# Learned estimates of DFT results for real and hypothetical materials

With ML-r2SCAN, we obtain for LiAlAsO$_4$F (C2/c) (at 300 K) a median mean free path Λ of thermal energy carriers of 28.1 nm.
Calculations on InAgSrSe$_3$ (P2$_1$/m) (at 300 K) with ML-r2SCAN yield a median mean free path Λ of thermal energy carriers of 16.3 nm.
Calculations on C$_{18}$H$_{15}$Cl$_6$NO$_5$ (P1) (at 300 K) with ML-r2SCAN yield a median mean free path Λ of thermal energy carriers of 10.0 nm.
Calculations on La$_2$CaAs$_2$O$_9$ (Pc) (at 300 K) with ML-r2SCAN yield a median mean free path Λ of thermal energy carriers of 13.6 nm.
With ML-r2SCAN+rVV10, we obtain for In$_2$S$_5$ (Cc) (at 300 K) a median mean free path Λ of thermal energy carriers of 6.7 nm.
Calculations on BiInSeTe2 (P21/m) (at 300 K) with ML-r2SCAN+rVV10 yield a median mean free path Λ of thermal energy carriers of 15.3 nm.
Calculations on NiBa$_6$Se$_5$ (C2/m) (at 300 K) with ML-r2SCAN+rVV10 yield a median mean free path Λ of thermal energy carriers of 35.8 nm.
With ML-r2SCAN+rVV10, we obtain for FeBiCa$_2$S$_5$ (Pnma) (at 300 K) a median mean free path Λ of thermal energy carriers of 17.2 nm.
Calculations on Fe$_7$AlIO$_8$F$_7$ (Amm2) (at 300 K) with ML-r2SCAN+rVV10 yield a median mean free path Λ of thermal energy carriers of 24.7 nm.
Calculations on Ho$_3$ONSe$_2$ (C2/m) (at 300 K) with ML-r2SCAN yield a median mean free path Λ of thermal energy carriers of 30.6 nm.
Calculations on M-TaYbO$_4$ (at 300 K) with ML-r2SCAN yield a median mean free path Λ of thermal energy carriers of 23.7 nm.
With ML-r2SCAN, we obtain for Na$_7$Si$_{16}$Ag$_7$O$_{38}$ (C2/c) (at 300 K) a median mean free path Λ of thermal energy carriers of 3.62 nm.
With ML-r2SCAN, we obtain for Ge$_2$Na$_{14}$Ba$_3$O$_{14}$ (Immm) (at 300 K) a median mean free path Λ of thermal energy carriers of 18.6 nm.
With ML-r2SCAN+rVV10, we obtain for TbKO$_2$ (R$\bar{3}$m) (at 300 K) a median mean free path Λ of thermal energy carriers of 23.6 nm.
Calculations on GaCaGeO$_4$ (P$\bar{1}$) (at 300 K) with ML-r2SCAN yield a median mean free path Λ of thermal energy carriers of 40 nm.
With ML-r2SCAN, we obtain for InZn$_3$Ti$_4$Br$_{12}$ (C2) (at 300 K) a median mean free path Λ of thermal energy carriers of 7.9 nm.
With ML-r2SCAN+U, we obtain for NdCrO3 (Pnma) (at 300 K) a median mean free path Λ of thermal energy carriers of 96 nm.
Calculations on ScHf$_7$Li$_2$Se$_3$N$_9$ (C2/m) (at 300 K) with ML-r2SCAN yield a median mean free path Λ of thermal energy carriers of 48 nm.
Calculations on Sr$_3$HgAs$_2$O (I4mm) (at 300 K) with ML-r2SCAN+rVV10 yield a median mean free path Λ of thermal energy carriers of 20.2 nm.
Calculations on SrGe2O5 (Cmce) (at 300 K) with ML-r2SCAN yield a median mean free path Λ of thermal energy carriers of 5.4 nm.
With ML-r2SCAN+U, we obtain for SnCrCaO$_6$ (P$\bar{3}$1c) (at 300 K) a median mean free path Λ of thermal energy carriers of 20.2 nm.
Calculations on RhOF (P3m1) (at 300 K) with ML-r2SCAN+rVV10 yield a median mean free path Λ of thermal energy carriers of 80 nm.
With ML-r2SCAN, we obtain for KCaVO4 (Cmcm) (at 300 K) a median mean free path Λ of thermal energy carriers of 6.4 nm.
With ML-r2SCAN+rVV10, we obtain for Ba8Te4Se3S (P-3) (at 300 K) a median mean free path Λ of thermal energy carriers of 28.2 nm.
With ML-r2SCAN+rVV10, we obtain for Pb$_9$Sn$_3$Ca$_8$S$_{32}$ (I2$_1$3) (at 300 K) a median mean free path Λ of thermal energy carriers of 16.5 nm.
Calculations on Zn3Ga2Te6 (R3) (at 300 K) with ML-r2SCAN yield a median mean free path Λ of thermal energy carriers of 124 nm.
With ML-r2SCAN+rVV10, we obtain for Ga$_2$Mg$_2$GeSe$_5$O$_2$ (Pc) (at 300 K) a median mean free path Λ of thermal energy carriers of 59 nm.
With ML-r2SCAN, we obtain for Cs$_2$Cu$_2$TeSe$_3$ (P$\bar{1}$) (at 300 K) a median mean free path Λ of thermal energy carriers of 10.1 nm.
Calculations on BeSe (P6$_4$22) (at 300 K) with ML-r2SCAN+rVV10 yield a median mean free path Λ of thermal energy carriers of 76 nm.
Calculations on Hg$_7$P$_{10}$ (Fdd2) (at 300 K) with ML-r2SCAN yield a median mean free path Λ of thermal energy carriers of 14.4 nm.
Calculations on La$_7$LuO$_{12}$ (I2$_1$2$_1$2$_1$) (at 300 K) with ML-r2SCAN yield a median mean free path Λ of thermal energy carriers of 93 nm.
With ML-r2SCAN, we obtain for Mg$_2$TeO$_5$ (C2/c) (at 300 K) a median mean free path Λ of thermal energy carriers of 46 nm.